Machine-learning estimates (not simulated directly):

[ML-r²SCAN on a learned potential's paths] tetragonal CeCuOTe [#129], copper diffusing interstitially, ion charge: 1, path: the easiest: migration barrier = 0.12 eV
[ML-r²SCAN on a learned potential's paths] tetragonal strontium uranium sulfide (SrUS4) [#88], strontium diffusing interstitially, ion charge: 2, path: the easiest: migration barrier = 0.56 eV
[ML-r²SCAN on a learned potential's paths] hexagonal strontium gallium silicide (Sr5Ga5Si) [#187], V_Si migration, path: the easiest: migration barrier = 1.87 eV
[ML-r²SCAN on a learned potential's paths] orthorhombic Si2Co5Ge [#55], V_Co migration, path: the easiest: migration barrier = 1.74 eV
[ML-HSE06 on a learned potential's paths] monoclinic vanadium platinum oxide (VPtO4) [#12], Vac_V migration, ion charge: 3, path: the easiest: migration barrier = 2.22 eV
[ML-r²SCAN on a learned potential's paths] Ta6Al5 [P63/mmc], Ta migration by the interstitial mechanism, path: the easiest: migration barrier = 0.66 eV
[ML-HSE06 on a learned potential's paths] triclinic Li4BiFeTe2O12 [#1], bismuth diffusing interstitially, ion charge: 1, path: the easiest: migration barrier = 0.94 eV
[ML-HSE06 on a learned potential's paths] rhombohedral copper hafnium bismuth selenide (Cu3HfBiSe3) [#160], copper diffusing interstitially, ion charge: 1, path: the easiest: migration barrier = 0.25 eV
[ML-HSE06 on a learned potential's paths] Mg4TeS3 [P-43m], Mg migration by the interstitial mechanism, charge: 2, path: the easiest: migration barrier = 0.87 eV
[ML-r²SCAN+rVV10 on a learned potential's paths] rhombohedral Bi2Se2S [#166], V_Bi migration, ion charge: 3, path: the easiest: migration barrier = 1.30 eV
[ML-r²SCAN+U on a learned potential's paths] double perovskite Sr2FeSbO6 [#14], V_Sr migration, ion charge: 2, path: the easiest: migration barrier = 3.26 eV
[ML-HSE06 on a learned potential's paths] NaRbCdBr4 [Imma], Rb migration by the vacancy mechanism, charge: 1, path: the easiest: migration barrier = 0.35 eV
[ML-r²SCAN on a learned potential's paths] tetragonal hafnium boride (Hf2B) [#140], V_Hf migration, path: the easiest: migration barrier = 1.51 eV
[ML-r²SCAN on a learned potential's paths] EuCo2P2 [I4/mmm], Co migration by the interstitial mechanism, path: the easiest: migration barrier = 0.64 eV
[ML-HSE06 on a learned potential's paths] rhombohedral dialuminum trisulfide [#166], V_S migration, ion charge: -2, path: the easiest: migration barrier = 1.28 eV
[ML-r²SCAN on a learned potential's paths] orthorhombic NbFe2Au intermetallic [#51], V_Fe migration, path: the easiest: migration barrier = 1.01 eV